# Approximate values from a learned model for known or invented materials (not simulated directly)

With ML-DFT-r2SCAN, we obtain for Co5AuGa4 (P4/mmm) a shear modulus of 76 GPa.